Surrogate-model predictions

- wurtzite ZnO, Fe on Zn's site next to interstitial C: ML-HSE06 (remark: shallow levels aren't counted) ε(+3/+2) above the valence band maximum 0.05 eV
- 3C-SiC, Co on interstitial sites in charge state +2: surrogate HSE06 energy barrier for diffusion (excluding formation) 2.27 eV